Surrogate-model predictions for materials that may not exist (not calculations)

With ML-r2SCAN shifted to the HSE06 gap, we obtain for monoclinic Rb$_4$CrF$_{10}$ [Cm, No. 8] a birefringence Δn at 589 nm of 0.35. With ML-r2SCAN, we obtain for rhombohedral Sr$_2$Cu$_6$AlSi [R$\bar{3}$m, No. 166] a θ$_D$ of 298 K. With ML-r2SCAN, we obtain for triclinic CaHg$_2$(NbO$_4$)$_2$ [P$\bar{1}$, No. 2] a sound velocity v$_T$ (shear mode) of 2.01 km s⁻¹. Calculations on monoclinic CsCoZrS$_3$ [P2$_1$/m, No. 11] with ML-r2SCAN shifted to the HSE06 gap yield a static refractive index n(0) of 2.65. Calculations on orthorhombic Mg$_9$Si$_8$P$_4$Au$_8$O$_4$ [Pmmm, No. 47] with ML-r2SCAN yield a lowest free-carrier plasma energy of 1.11 eV. With ML-r2SCAN, we obtain for hexagonal Fe$_2$Au [P6$_3$/mmc, No. 194] an absorptive part of the interband relative permittivity at 0.75 eV of 37.1. Calculations on rhombohedral MgIn$_4$SnTe$_8$ [R3m, No. 160] with ML-r2SCAN+rVV10 yield an unscreened free-electron (Drude) plasma energy of 1.71 eV. With ML-r2SCAN, we obtain for tetragonal InBiRh$_3$S$_2$ [P$\bar{4}$m2, No. 115] a density of states at the Fermi level of 0.415 per eV per atom. With ML-r2SCAN, we obtain for tetragonal Ba$_2$Co$_3$IrSb$_4$ [P$\bar{4}$m2, No. 115] a crystallographic density D$_x$ of 8.21 g/cm^3. With ML-r2SCAN, we obtain for tetragonal Ca$_5$Ga$_3$ [I4/mcm, No. 140] a bulk modulus of 33 GPa. Calculations on ZrTi2S [Cmcm] with ML-r2SCAN yield an absorptive part of the interband relative permittivity at 2 eV of 22.5. With ML-r2SCAN, we obtain for tetragonal MnVFe$_2$Mo$_2$Pd$_2$ [P4/mmm, No. 123] a density of states at the Fermi level of 0.61 per eV per atom. With ML-r2SCAN, we obtain for orthorhombic La$_7$Ni$_2$Ga$_2$ [Cmmm, No. 65] an atomisation energy per atom of 4.16 eV per atom. With ML-r2SCAN, we obtain for orthorhombic Pd$_3$SnO$_2$ [Cmcm, No. 63] a Poisson ratio of 0.398. Calculations on orthorhombic Y$_3$SbO$_7$ [Cmcm, No. 63] with ML-r2SCAN yield a highest longitudinal-optic (LO) polar mode frequency of 777 cm-1. With ML-r2SCAN, we obtain for trigonal Ba$_2$MnFeGe$_2$ [P$\bar{3}$m1, No. 164] a magnitude of the spin polarization at the Fermi level of 0.1 %. Calculations on tetragonal ScNiIrGa [I$\bar{4}$m2, No. 119] with ML-r2SCAN yield an absorptive part of the interband relative permittivity at 3 eV of 13.2. With ML-r2SCAN+rVV10 and r2SCAN, we obtain for trigonal ordered Ge$_{0.5}$Si$_{0.5}$As$_{0.5}$P$_{0.5}$ [P3m1, No. 156] a maximum shear piezoelectric coefficient d of 2.32 pC/N. Calculations on ZrSc3N4 [Pma2] with ML-r2SCAN yield an absorptive part of the interband relative permittivity at 1 eV of 2.04. Calculations on hexagonal Mg$_2$Ta$_4$In$_3$Ni$_9$ [P6$_3$/mmc, No. 194] with ML-r2SCAN yield an estimated E$_{gap}$ with SO coupling of 0.00 eV. Calculations on trigonal Ca$_3$Fe$_2$ScO$_9$ [P$\bar{3}$m1, No. 164] with ML-r2SCAN+U yield an intensity reflection coefficient at 633 nm of 18.1 %. Calculations on monoclinic MgBi$_2$Sb$_2$Pd$_{12}$ [P2$_1$/m, No. 11] with ML-r2SCAN yield a density of states at the Fermi level of 0.375 per eV per atom. With ML-r2SCAN+rVV10, we obtain for monoclinic AgAl$_5$Se$_8$ [Pm, No. 6] an estimated spin-orbit-corrected direct band-gap energy of 1.46 eV. Calculations on orthorhombic YInAgPd [Cmcm, No. 63] with ML-r2SCAN yield an absorptive part of the interband relative permittivity at 5 eV of 6.72. With ML-HSE06+D3, we obtain for tetragonal Zr(SeO$_3$)$_2$ [P4$_2$/m, No. 84] a crystallographic density D$_x$ of 4.32 g/cm^3. Calculations on MnCrS [Pca21] with ML-r2SCAN yield a reflectance in the transparent region below the gap of 0.357. Calculations on monoclinic TmAgSn$_2$Se$_4$ (001) [P2/m, No. 10] with ML-r2SCAN yield a mean of the two principal surface stresses (tension positive) of -0.12 N/m. With ML-r2SCAN, we obtain for monoclinic LaNd$_3$(BO$_3$)$_4$ [C2/c, No. 15] a Young modulus of 132 GPa. With ML-r2SCAN, we obtain for orthorhombic ZrTa$_9$Rh$_2$C$_{12}$ [Cmmm, No. 65] a crystallographic density D$_x$ of 12.7 g/cm^3. With ML-r2SCAN, we obtain for Ni5Pt2Zn2 [P-1] a formation enthalpy with spin-orbit coupling of -0.17 eV per atom. With ML-r2SCAN, we obtain for tetragonal CaBi$_2$F$_8$ [I422, No. 97] (300 K) a % of heat-carrying phonon scattering from 4ph processes of 12.6. With ML-r2SCAN+rVV10, we obtain for monoclinic (BiO$_2$)BF$_4$ [Cc, No. 9] a maximum phonon gap width Δω$_{max}$ of 304 cm-1.